Surrogate-model predictions for real and hypothetical materials (not calculations).

When the (2-1-12) face of Cl6InMgRb (P312, #149) is calculated with ML-r²SCAN+rVV10, the E_surf is 0.3 J/m². We ran ML-r2SCAN on AuBa2In9Li3Zr (Cm, #8) and found that its bulk resistivity at room temperature is 45 μΩ·cm. We ran ML-r²SCAN+U on Bi2InO6Y (P2_1/c, #14) and found that its G-modulus is 57 GPa. We ran ML-r²SCAN+rVV10 with HSE06 band edges on a monoclinic zirconia(111)/scandium(III) sulfide (001) heterostructure and found that its valence band offset of ZrO2 with respect to Sc2S3 is -2.1 eV. When amorphous Pb14Te72Se14 is calculated with ML-r²SCAN+rVV10 (remark: a learned potential made the glass), the elastic modulus is 20 GPa. We ran ML-HSE06 + spin-orbit coupling on In0.5625Al0.25Ga0.1875As0.25P0.75/In0.75Ga0.25P, pseudomorphic on GaAs(001) (remark: this method failed a lab check) and found that its conduction band offset of In0.75Ga0.25P with respect to In0.5625Al0.25Ga0.1875As0.25P0.75 is -0.2 eV. We ran ML-r2SCAN on Mo2Rh9Cu (P4/mmm) and found that its estimated band gap is 0.0 eV. We ran ML-r2SCAN on TiV4W5 (P4/mmm, #123) and found that its ħω_p is 6.7 eV.